# Neural-network predictions for real and hypothetical materials

Compound & Symmetry & Theory & Result \\
\hline
Sc15Al2V4Ru3 & P-1 & ML-DFT-r2SCAN & mean linear thermal expansion at 300 K 9.6 ppm/K \\
LaCu$_{2}$AlSe$_{4}$ & No. 152 & ML-r2SCAN+rVV10, quasi-harmonic to first order & mean linear thermal expansion at 300 K by r2SCAN 11.4 10⁻⁶/K \\
Zn$_{3}$In$_{2}$Ge$_{3}$Sb$_{8}$ & No. 8 & ML-DFT-r2SCAN & mean linear thermal expansion at 300 K 7.4 ppm/K \\
RbMgP & P4/nmm & ML-r2SCAN, quasi-harmonic to first order & mean linear thermal expansion at 300 K by r2SCAN 19.7 10⁻⁶/K \\
Tm$_{5}$Mg$_{24}$Ti$_{2}$AsPd$_{8}$ & No. 71 & ML-DFT-r2SCAN & mean linear thermal expansion at 300 K 14.5 ppm/K \\
Gd$_{2}$Ni$_{7}$ & No. 194 & ML-r2SCAN, quasi-harmonic to first order & mean linear thermal expansion at 300 K by r2SCAN 11.2 10⁻⁶/K \\
GdSi2 & P-31m & ML-DFT-r2SCAN & mean linear thermal expansion at 300 K 12.6 ppm/K \\
CoGaSn & No. 12 & ML-DFT-r2SCAN & mean linear thermal expansion at 300 K 14.5 ppm/K \\
LaRh$_{2}$In & No. 38 & ML-r2SCAN, quasi-harmonic to first order & mean linear thermal expansion at 300 K by r2SCAN 11.8 10⁻⁶/K \\
MnAl$_{9}$Fe$_{4}$Ni$_{4}$ & No. 225 & ML-DFT-r2SCAN & mean linear thermal expansion at 300 K 11.7 ppm/K \\
NaTaAlV2B4 & P4/mmm & ML-r2SCAN, quasi-harmonic to first order & mean linear thermal expansion at 300 K by r2SCAN 9.9 10⁻⁶/K \\
TaO & No. 189 & ML-r2SCAN+U & mean linear thermal expansion at 300 K 5.3 ppm/K \\
Ti$_{2}$Mo$_{3}$Al$_{5}$ & No. 10 & ML-r2SCAN, quasi-harmonic to first order & mean linear thermal expansion at 300 K by r2SCAN 8.3 10⁻⁶/K \\
Sc$_{2}$SnC MAX phase & - & ML-DFT-r2SCAN & mean linear thermal expansion at 300 K 9.3 ppm/K \\
TaW$_{4}$Mo & No. 11 & ML-r2SCAN, quasi-harmonic to first order & mean linear thermal expansion at 300 K by r2SCAN 4.7 10⁻⁶/K \\
YLu4N6 & Cmcm & ML-r2SCAN, quasi-harmonic to first order & mean linear thermal expansion at 300 K by r2SCAN 8.3 10⁻⁶/K \\
Cu$_{7}$Pd$_{2}$ & No. 63 & ML-r2SCAN, quasi-harmonic to first order & mean linear thermal expansion at 300 K by r2SCAN 14.6 10⁻⁶/K \\
Sc$_{4}$InGa$_{3}$N$_{8}$ & No. 26 & ML-DFT-r2SCAN & mean linear thermal expansion at 300 K 4.1 ppm/K \\
Al$_{9}$Si$_{2}$Pt$_{4}$ & No. 11 & ML-r2SCAN, quasi-harmonic to first order & mean linear thermal expansion at 300 K by r2SCAN 9.0 10⁻⁶/K \\
Ti$_{2}$Ta$_{2}$AlC$_{3}$ & No. 99 & ML-r2SCAN, quasi-harmonic to first order & mean linear thermal expansion at 300 K by r2SCAN 6.0 10⁻⁶/K \\
CrMoTe$_{4}$ & No. 8 & ML-r2SCAN, quasi-harmonic to first order & mean linear thermal expansion at 300 K by r2SCAN 12.1 10⁻⁶/K \\
LaMg$_{5}$Ge$_{2}$ & No. 71 & ML-r2SCAN, quasi-harmonic to first order & mean linear thermal expansion at 300 K by r2SCAN 17.2 10⁻⁶/K \\
CuCdZnAlTe$_{4}$ & No. 82 & ML-r2SCAN+rVV10, quasi-harmonic to first order & mean linear thermal expansion at 300 K by r2SCAN 7.9 10⁻⁶/K \\
Sr$_{3}$BeO$_{4}$ & No. 62 & ML-r2SCAN, quasi-harmonic to first order & mean linear thermal expansion at 300 K by r2SCAN 12.6 10⁻⁶/K \\